A fitted model's guesses for possibly hypothetical materials (not calculations)

Formula & Symmetry & Functional & Remark & Result \\
\hline
C19H15FO4 & P-1 & ML-r2SCAN+rVV10 & - & me* 9.0 m_e \\
cadmium tin oxide Cd3SnO6 & P-42m & ML-r2SCAN+rVV10 & - & bulk modulus 122 GPa \\
Cr solute in Co at 850 K & - & ML-DFT (r2SCAN) & - & free energy of grain boundary segregation -0.20 eV \\
barium scandium uranium oxide Ba3Sc2UO9 & P-3m1 & ML-DFT (r2SCAN) & without LO-TO splitting & ω_max(Γ) 777 cm^-1 \\